Approximate values from a learned model for possibly hypothetical materials (not calculations)

Calculations on Sb-site Se in TmPtSb (F4̄3m) (in the growth limit that most favours this defect) with ML-r2SCAN with HSE06 band edges (remark: further charges may be stable) yield a defect formation enthalpy with the Fermi energy at midgap of 1.8 eV.

With an ML model of the study of a defect (r2SCAN, against HSE06's band edges), we obtain for Ga-site vanadium in ZnGaAlO₄ (Imma) (remark: further charges may be stable) an E_form (mid-gap Fermi level, growth conditions favoring the defect) of 0.1 eV.

With ML-r2SCAN with HSE06 band edges, we obtain for interstitial H in MgSe2O5 (Pbcn) (in the growth that favours it most) (remark: further charges may be stable) a defect formation enthalpy with the Fermi energy at midgap of 1.3 eV.

Calculations on Ti-site Ga in TiO₂ (C2/m) (in the growth limit that most favours this defect) with ML-r2SCAN with HSE06 band edges (remark: further charges may be stable) yield a defect formation enthalpy with the Fermi energy at midgap of 0.9 eV.

Calculations on interstitial O in MgZn2Te3 (Cc) with an ML model of the study of a defect (r2SCAN+rVV10, against HSE06's band edges) (remark: further charges may be stable) yield an E_form (mid-gap Fermi level, growth conditions favoring the defect) of 2.3 eV.

Calculations on Ti-site Nb in Tm₂Ti₂O₇ (Fd3̄m) (in the growth limit that most favours this defect) with ML-r2SCAN with HSE06 band edges (remark: further charges may be stable) yield a defect formation enthalpy with the Fermi energy at midgap of -0.1 eV.

Calculations on a Sb self-interstitial in SrSb₂O₄ (P4₂/mbc) (in the growth limit that most favours this defect) with ML-r2SCAN with HSE06 band edges (remark: further charges may be stable) yield a defect formation enthalpy with the Fermi energy at midgap of 3.2 eV.

With ML-r2SCAN+rVV10 with HSE06 band edges, we obtain for Cd-site Na in wurtz-kesterite Ag₂CdSnS₄ (in the growth limit that most favours this defect) (remark: further charges may be stable) a defect formation enthalpy with the Fermi energy at midgap of 0.5 eV.